Task: estimate the ML-r²SCAN result for tetragonal IrRhY2 (space group P4/mmm, No. 123).
Answer: plasma frequency ωp 4.1 eV

Q: What does ML-r²SCAN give for orthorhombic RhTa5V6 (space group Immm, No. 71)?
A: The plasma frequency ωp is 5.1 eV.

Q: What does ML-r²SCAN+rVV10 give for tetragonal BiLa2SbTe2 (space group P-4m2, No. 115)?
A: The plasma frequency ωp is 3.7 eV.

Task: estimate the ML-r²SCAN, from the Fermi surface result for ScAl3ZnGaPd9 (space group P-6m2).
Answer: ⟨ωp⟩ 4.5 eV

Q: What does ML-r²SCAN give for LaCuAuGa2 (space group Imm2)?
A: The plasma frequency ωp is 5.0 eV.

Task: estimate the ML-r²SCAN result for orthorhombic Ga2RuSc (space group Pnma, No. 62).
Answer: plasma frequency ωp 2.0 eV

Task: estimate the ML-r²SCAN result for triclinic Al3Fe2CoSiPd (space group P1, No. 1).
Answer: plasma frequency ωp 2.5 eV

Q: What does ML-r²SCAN give for YPdIn2 (space group Cmcm)?
A: The plasma frequency ωp is 3.9 eV.

Task: estimate the ML-r²SCAN result for orthorhombic Au2Ga2ScFr2 (space group Pnma, No. 62).
Answer: plasma frequency ωp 2.1 eV

Q: What does ML-r²SCAN give for orthorhombic In14C5N5 (space group Pmma, No. 51)?
A: The plasma frequency ωp is 3.3 eV.

Task: estimate the ML-r²SCAN result for rhombohedral Cu2Be3Mg3Y6Ge4 (space group R3m, No. 160).
Answer: plasma frequency ωp 2.5 eV

Task: estimate the ML-r²SCAN result for hexagonal Au5La2Si3 (space group P6/mmm, No. 191).
Answer: plasma frequency ωp 3.9 eV

Q: What does ML-r²SCAN give for orthorhombic Zn2Hf3Ca2Te9 (space group Amm2, No. 38)?
A: The plasma frequency ωp is 1.9 eV.

Task: estimate the ML-r²SCAN result for monoclinic Ga5Cu2Ti4 (space group P2/m, No. 10).
Answer: plasma frequency ωp 2.4 eV

Q: What does ML-r²SCAN give for monoclinic Al3Pd2Mg2 (space group C2/m, No. 12)?
A: The plasma frequency ωp is 5.7 eV.

Task: estimate the ML-r²SCAN result for FeLa6 (space group Cmcm).
Answer: plasma frequency ωp 2.1 eV

Q: What does ML-r²SCAN+rVV10 give for orthorhombic Bi3Ti3Cs (space group Immm, No. 71)?
A: The plasma frequency ωp is 1.5 eV.

Task: estimate the ML-r²SCAN result for orthorhombic Co4Ta6Ca3Si4C4 (space group Ima2, No. 46).
Answer: plasma frequency ωp 1.7 eV

Q: What does ML-r²SCAN give for tetragonal BiPt2La5 (space group I4/mcm, No. 140)?
A: The plasma frequency ωp is 2.0 eV.

Task: estimate the ML-r²SCAN result for cubic Zr6Co5NiGe6Ru7 (space group Im-3m, No. 229).
Answer: plasma frequency ωp 2.0 eV

Task: estimate the ML-r²SCAN result for Sc5Si2Sb (space group I4/mcm).
Answer: plasma frequency ωp 2.0 eV

Task: estimate the ML-r²SCAN+rVV10 result for monoclinic Ni3Nb2TaSe8 (space group Cm, No. 8).
Answer: plasma frequency ωp 1.2 eV

Task: estimate the ML-r²SCAN result for orthorhombic Ag2Zn2LaCa (space group Pnma, No. 62).
Answer: plasma frequency ωp 3.4 eV

Task: estimate the ML-r²SCAN result for orthorhombic Rh3Sr2P3 (space group Immm, No. 71).
Answer: plasma frequency ωp 3.0 eV